# Predictions of a model fitted to DFT for real and hypothetical materials

Task: estimate the ML-r2SCAN with HSE06 band edges result for PtIn2/AlN(0001) (remark: this method failed a lab check).
Answer: electron barrier 2.65 eV

Task: estimate the ML-r2SCAN result for amorphous silicon calcium aluminum oxynitride (Si0.72Ca0.22Al0.06O0.803N0.631) (remark: a learned potential made the glass).
Answer: static dielectric constant 8.5

Task: estimate the ML-r2SCAN result for Co0.87P0.08B0.05 glass (remark: a learned potential made the glass; the modulus is about 15% above a fully relaxed glass's).
Answer: Young's modulus 158 GPa

Q: What does ML-r2SCAN+rVV10 give for the interface between Cu(001) and tetragonal zirconia-type ZrO2(101) (remark: this method failed a lab check)?
A: The work of separation is 1.05 J/m².

Task: estimate the ML-r2SCAN result for Zn3ZrO5 (space group Cmcm).
Answer: mean lattice thermal conductivity with one isotope of each element at 300 K by the Boltzmann equation in r2SCAN 4.2 W/(m K)

Task: estimate the ML-HSE06 result for Co3CrC2O4F12 (space group Cm).
Answer: predicted band gap 2.63 eV

Q: What does ML-r2SCAN give for Ba2Ca3Sn4 (space group P2_1/c)?
A: The plasma frequency is 1.28 eV.

Task: estimate the ML-r2SCAN on a learned potential's paths result for O migration by the vacancy mechanism in Ca2Ge7O16 (space group R-3) (charge: -2, path: the easiest).
Answer: migration barrier 0.84 eV

Task: estimate the ML-HSE06 + SOC result for the Ge/ZnSe0.5Te0.5 interface, (001) orientation, at the in-plane lattice constant of Zn0.25Cd0.75Se (remark: this method failed a lab check).
Answer: electron barrier from the first layer into the second 0.74 eV

Q: What does ML-r2SCAN give for the (10-10) surface of Pd2Mg (space group P-3m1)?
A: The work function is 4.18 eV.

Q: What does ML-r2SCAN+rVV10 give for the (021) surface of LaTe2S (space group Cmcm)?
A: The work function is 4.90 eV.

Q: What does ML-r2SCAN give for a (001) slab of Sc16IrAl47 (space group I4/mmm)?
A: The surface energy is 1.50 J/m2.

Q: What does ML-r2SCAN give for NbNiRh (space group P2_1/m)?
A: The predicted band gap is 0.00 eV.

Task: estimate the ML-r2SCAN result for LaRu4Sb3 (space group Pnma).
Answer: plasma frequency 2.12 eV

Q: What does ML-r2SCAN+rVV10 give for CuMg2InSe4 (space group I-42m)?
A: The mean lattice thermal conductivity with one isotope of each element at 300 K by the Boltzmann equation in r2SCAN is 6.5 W/(m K).

Q: What does ML-HSE06 give for Sb2Cl7F3 (space group C2)?
A: The predicted band gap is 3.18 eV.